Calculated results with some random noise added

| compound | case | method | result |
|---|---|---|---|
| monoclinic ZrO2 | interstitial Ag diffusion, charge state +2, unpaired electrons: 1 | approximate HSE06 | migration barrier (in all three dimensions) 2.59 eV |
| α-Al2O3 | N–Si defect pair (N_O–Si_Al) | approximate HSE06 | binding energy (positive if they attract) (Fermi level at mid-gap) 1.37 eV |